Estimated by a model fitted to DFT

Within ML-predicted DFT-HSE06, the complex formed by Ti substituting for Al and Fe substituting for Al (Ti_Al–Fe_Al) in α-aluminium oxide (R-3c) (remark: shallow levels aren't counted) is found to have a (0/+1) defect level above the top of the valence band of 3.55 eV.
The complex formed by Na in an interstitial position and Li in an interstitial position (Na_i–Li_i) in monoclinic hafnium dioxide was studied in ML-DFT-HSE06 (remark: shallow levels aren't counted), where its (0/+2) defect level above the top of the valence band equals 5.06 eV.
The complex formed by Si substituting for Zr and Al substituting for Hf (Si_Zr–Al_Hf) in hafnium zirconate (HfZrO4) (Pc) (ordered alloy phase) was studied in ML-estimated DFT-HSE06 (remark: shallow levels aren't counted), where its (+1/+2) defect level above the top of the valence band equals 0.63 eV.
The complex formed by a missing O atom and I substituting for O (V_O–I_O) in rutile tin(IV) oxide (P42/mnm) was studied in estimated DFT-HSE06 (remark: shallow levels aren't counted), where its (+1/+3) defect level above the top of the valence band equals 2 eV.
Within ML-DFT-HSE06, the complex formed by F in an interstitial position and P substituting for O (F_i–P_O) in beta-gallia (remark: shallow levels aren't counted) is found to have a (0/+2) defect level above the top of the valence band of 2.18 eV.